Approximate values from a learned model

We ran ML-r2SCAN+D3 on non-crystalline Se40Te37Sn23 (remark: a learned potential made the glass) and found that its formation energy per atom is -0.1 eV per atom.